Neural-network predictions for known or invented materials

Mn7C in Pmm2, (010) surface / ML-r²SCAN / work function φ: 4.0 eV
CsMnCl₃·2H₂O in Pcca, no. 54 / ML-r2SCAN+U (remark: without LO-TO splitting) / highest optical phonon frequency at Γ: 3661 1/cm
melt-quenched amorphous Si₀.₆₁Zr₀.₃₁Al₀.₀₈O₁.₉₆ / ML-r2SCAN+rVV10 (remark: a learned potential made the glass) / E-modulus: 77 GPa
Ba₂Mn₃AlO₉ in C2/m, no. 12 / ML-r2SCAN+U / effective mass of a hole (m*_h): 5 mₑ